Estimates from a network trained on simulations for real and hypothetical materials:

Q: What does ML-DFT-r2SCAN give for the Ta$_{3}$Fe/a-Al$_{2}$O$_{3}$ interface, with 2 interfacial O atoms per nm² (remark: a learned potential made the glass)?
A: The W$_{sep}$ (unrelaxed) is 2.73 J/m^2.

Q: What does ML-r2SCAN+rVV10 give for monolayer SnSe on ZrSiS?
A: The W$_{ad}$ (unrelaxed) is 0.39 J/m^2.

Task: estimate the ML-r2SCAN+rVV10 result for cubic YH$_{2}$(111) covered by hexagonal AlB$_{2}$(0001) (remark: this method failed a lab check).
Answer: ideal work of separation (W$_{sep}$) 2.65 J/m^2

Q: What does ML-DFT-HSE06 give for Ba$_{2}$SeF$_{2}$(103) (space group I4/mmm) (from the bulk band edges)?
A: The ionization potential (IP) is 4.34 eV.

Task: estimate the ML-DFT-r2SCAN result for amorphous La54Si37Ta9 oxynitride with 14% N (remark: a learned potential made the glass).
Answer: energy of formation -3.12 eV per atom

Task: estimate the ML-r2SCAN+rVV10 result for CsGaTe2 (space group R-3c) (remark: without LO-TO splitting).
Answer: maximum zone-center phonon frequency (no LO-TO splitting) 242 cm-1

Task: estimate the ML-DFT-r2SCAN result for a neutral Sr vacancy in Sr2AgGa3Al4 (space group P-4m2) (Sr-rich).
Answer: formation enthalpy 3.08 eV

Task: estimate the ML-DFT-r2SCAN result for YTi$_{4}$(116) (space group I4/mmm).
Answer: work function Φ 3.43 eV

Task: estimate the ML-DFT-r2SCAN result for Ba$_{3}$Al$_{4}$Pd$_{4}$ (space group Immm).
Answer: estimated energy band gap 0.00 eV

Q: What does ML-r2SCAN+rVV10 give for rhombohedral KHoS$_{2}$(10$\bar{1}$4) covered by full-Heusler Co$_{2}$MnGe(100) (remark: this method failed a lab check)?
A: The ideal work of separation (W$_{sep}$) is 1.50 J/m^2.

Q: What does ML-DFT-r2SCAN give for amorphous Cu$_{0.87}$Zn$_{0.13}$ (remark: a learned potential made the glass)?
A: The mass density ρ$_{m}$ is 8.47 g cm⁻³.

Task: estimate the ML-r2SCAN+rVV10 with HSE06 band edges result for hexagonal Ru$_{2}$B$_{3}$(10$\bar{1}$0) on a cubic RuSi(110) substrate (remark: this method failed a lab check).
Answer: Schottky barrier height for electrons 0.43 eV

Q: What does ML-DFT-r2SCAN give for amorphous Co$_{0.93}$Sc$_{0.07}$ (remark: a learned potential made the glass)?
A: The mass density ρ$_{m}$ is 8.27 g cm⁻³.

Task: estimate the ML-r2SCAN+rVV10 result for tetragonal LaOF(100) covered by GaSe(0001) [P6$_{3}$/mmc] (remark: this method failed a lab check).
Answer: ideal work of separation (W$_{sep}$) 0.30 J/m^2

Task: estimate the ML-r2SCAN with hybrid band edges result for a-Tm$_{0.6}$Y$_{0.4}$O$_{1.5}$ on a 4H-SiC substrate (remark: a learned potential made the glass; this method failed a lab check; 4f levels left out).
Answer: electron tunneling barrier -0.06 eV

Task: estimate the ML-DFT-r2SCAN result for amorphous SiO$_{2}$/HfO$_{2}$ with a mixed-oxide dipole layer (75% Ac, 25% Y) (remark: a learned potential made the glass; this method failed a lab check; the HfO2 is largely crystalline).
Answer: ΔV$_{T}$ -0.562 V

Task: estimate the ML-r2SCAN with HSE06 band edges result for an arsenic dopant on a silicon site (As$_{Si}$) in calcium orthosilicate (space group I4/mmm) (in the growth that favours it most) (remark: further charges may be stable).
Answer: E$_{form}$ (E$_{F}$ at midgap) 1.30 eV

Task: estimate the ML-r2SCAN+D3 result for amorphous As$_{0.42}$S$_{0.34}$Ge$_{0.11}$Se$_{0.08}$Mg$_{0.05}$ (remark: a learned potential made the glass).
Answer: estimated E$_{g}$ (without band tails) 1.77 eV

Q: What does ML-DFT-r2SCAN give for the (001) surface of Mg8AgAu2 (space group Immm)?
A: The surface energy per unit area is 0.88 J/m^2.

Task: estimate the ML-HSE06+SOC result for the In$_{0.0625}$Al$_{0.9375}$As/Al$_{0.25}$Ga$_{0.75}$As$_{0.5}$P$_{0.5}$ heterojunction, pseudomorphic on InP(110) (remark: this method failed a lab check).
Answer: conduction band step from the first layer to the second layer -0.37 eV

Q: What does ML-r2SCAN with HSE06 band edges give for a niobium dopant on a titanium site (Nb$_{Ti}$) in CuInTiSe$_{3}$ (space group Cmcm) (in the growth that favours it most) (remark: further charges may be stable)?
A: The E$_{form}$ (E$_{F}$ at midgap) is 0.54 eV.

Task: estimate the ML-DFT-r2SCAN result for amorphous silicon strontium oxynitride (Si$_{0.59}$Sr$_{0.41}$O$_{1.196}$N$_{0.263}$) (remark: a learned potential made the glass).
Answer: energy of formation -2.75 eV per atom

Q: What does ML-DFT-r2SCAN give for Y3CuGeS7 (space group P63)?
A: The average electron effective mass is 0.81 m₀.

Task: estimate the ML-DFT-HSE06 result for AuSbO4 (space group C2/c).
Answer: clamped-ion dielectric permittivity ε(∞) 3.95